Crystal & Symmetry & Theory & Result \\
\hline
Mg$_{2}$Hg$_{2}$TeO$_{3}$ & C2 & ML-r2SCAN & electronic permittivity by r2SCAN 6.22 \\
Cs$_{2}$PuCl$_{6}$ (dicesium plutonium hexachloride) & P$\bar{3}$m1 & ML-r2SCAN and r2SCAN+rVV10 & electronic permittivity 3.06 \\
Ti$_{2}$SnPbO$_{8}$ & P$\bar{1}$ & ML-r2SCAN & electronic permittivity by r2SCAN 5.77 \\
Ti$_{2}$SnRu$_{3}$O$_{12}$ & I4$_{1}$md & ML-HSE06, on the structure from r2SCAN+U & electronic permittivity 7.34 \\
Sr$_{2}$Hf$_{3}$O$_{8}$ & Cm & ML-PBE0 & electronic permittivity 3.41 \\
In$_{11}$S$_{12}$ & P$\bar{1}$ & ML-r2SCAN+U and HSE06 & electronic permittivity 7.80 \\
Li$_{4}$BaTe$_{3}$ & R$\bar{3}$m & ML-r2SCAN and r2SCAN+rVV10 & electronic permittivity 5.14 \\
HgMoF$_{5}$ & C2/c & ML-HSE06 & electronic permittivity 2.64 \\
ZnCd$_{2}$S$_{3}$ & Cmc2$_{1}$ & ML-r2SCAN & electronic permittivity 5.44 \\
YInTe$_{3}$ & Ama2 & ML-HSE06 & electronic permittivity 7.34 \\
Sr$_{4}$In$_{2}$O$_{7}$ & Cmcm & ML-HSE06 & electronic permittivity 3.58 \\
CsPb$_{4}$Cl$_{9}$ & I4$_{1}$/a & ML-HSE06 & electronic permittivity 4.01 \\
SiLi$_{2}$FeH$_{8}$ & P$\bar{3}$m1 & ML-HSE06 & electronic permittivity 3.38 \\
BaGePtF8 & P3 & ML-HSE06 & electronic permittivity 2.34 \\
KYP$_{4}$O$_{12}$ (potassium yttrium polyphosphate) & C2/c & ML-r2SCAN & electronic permittivity by r2SCAN 2.52 \\
rhombohedral Mg₂Ta₂TeSeS₃ & R-3m, no. 166 & ML-r2SCAN & electronic permittivity by r2SCAN 11.3 \\
PdTi$_{3}$O$_{7}$ & P2$_{1}$/m & ML-HSE06 & electronic permittivity 5.63 \\
Cs$_{5}$SnSbP$_{2}$ & Pmmn & ML-r2SCAN and r2SCAN+rVV10 & electronic permittivity 6.15 \\
Li2Si2O5 & Pna21 & ML-r2SCAN and HSE06 & electronic permittivity 2.37 \\
Sr3CaRe2N6 & P-3m1 & ML-r2SCAN & electronic permittivity by r2SCAN 4.77 \\
Cs2K8LuAl9Ge10O40 & P-4 & ML-HSE06 & electronic permittivity 2.41 \\
CuBe$_{3}$BS$_{5}$ & C222$_{1}$ & ML-r2SCAN & electronic permittivity 5.91 \\
Li$_{15}$W$_{4}$O$_{20}$ & P$\bar{1}$ & ML-r2SCAN+U+rVV10 and HSE06 & electronic permittivity 3.78 \\
Ga$_{3}$AsTe$_{2}$Se & Cm & ML-r2SCAN and r2SCAN+rVV10 & electronic permittivity 9.7 \\